* BGaAs2 (R-3), Ni-for-Ga substitution (NiGa): ML-DD-RSH-CAM (remark: further charges may be stable) trap level Et − Ev (1+/0) 0.01 eV